Estimates for ideal, clean interfaces

At the surrogate r²SCAN+rVV10 level, I4₁md TaAs(101) on top of Pnma YF₃(010) (remark: this method failed a lab check: work of separation) shows a work of separation of 0.66 J m⁻².
At the surrogate r²SCAN+rVV10 level, Pnma CoB(210) on Fm-3m NiSi2(110) shows a work of separation of 3.49 J m⁻².
At the surrogate r²SCAN+rVV10 level, P63/mmc Ru(10-10) on P63/mmc Pt2B(0001) shows a work of separation of 4.32 J m⁻².
At the surrogate r²SCAN+rVV10 level, Pmmn TaNi₃(001) on top of Fm-3m ErAs(100) shows a work of separation of 2.6 J m⁻².
At the surrogate r²SCAN+rVV10 level, Cmcm TaB(010) on top of P6/mmm BaAg₅(11-21) shows a work of separation of 2.72 J m⁻².
At the surrogate r²SCAN+rVV10 level, I4/mmm TaNi2(110) on Cmcm BaPd(111) shows a work of separation of 2.32 J m⁻².
According to surrogate r²SCAN+rVV10, Pm-3m TmAu(100) on top of Cmce KO(110) (remark: this method failed a lab check: work of separation) has a work of separation of 2.07 J m⁻².
At the surrogate r²SCAN+rVV10 level, Pnma Pd₃B(001) on top of P-6m2 MoC(11-20) shows a work of separation of 3.35 J m⁻².